1. Fe2 Rh3 Ru3 (Pmmm, No. 47): ML-r2SCAN elastic constant (C13) 195 GPa
2. Cu1 Mg4 Pt1 (P4/mcc, No. 124): ML-r2SCAN elastic constant (C13) 44 GPa
3. Ca9 Mg3 Rh2 Zn10 (Immm, No. 71): ML-r2SCAN elastic constant (C13) 30 GPa
4. Cu2 Ge2 Mg1 Sr1 (P-3m1, No. 164): ML-r2SCAN elastic constant (C13) 34 GPa
5. Ge1 Pt8 Ti1 W2 Zn4 (P4/mmm, No. 123): ML-r2SCAN elastic constant (C13) 181 GPa
6. Mg5Pd2Sb (R3m): ML-r2SCAN elastic constant (C13) 42 GPa
7. AcNiN (Pnma): ML-r2SCAN elastic constant (C13) 74 GPa
8. Y4GeS4 (C2/m): ML-r2SCAN elastic constant (C13) 33 GPa
9. Cr1 Hf6 Ru1 (I4/mmm, No. 139): ML-r2SCAN elastic constant (C13) 86 GPa
10. Ba2 Ga3 Mg1 Zn4 (P-4m2, No. 115): ML-r2SCAN elastic constant (C13) 36 GPa
11. Ir4 Sc2 Sr1 V1 (R-3m, No. 166): ML-r2SCAN elastic constant (C13) 89 GPa
12. BaSc2Te4 (Pnma): ML-r2SCAN+rVV10 elastic constant (C13) 31 GPa
13. Dy3 Ir1 Sb8 (R-3, No. 148): ML-r2SCAN elastic constant (C13) 48 GPa
14. C2 S3 Tc1 Y6 (C2/m, No. 12): ML-r2SCAN elastic constant (C13) 58 GPa
15. B10 Ba6 Cr6 W3 (P4<sub>2</sub>, No. 77): ML-r2SCAN elastic constant (C13) 22 GPa
16. Ir1 Te2 (P-1, No. 2): ML-r2SCAN+rVV10 elastic constant (C13) 35 GPa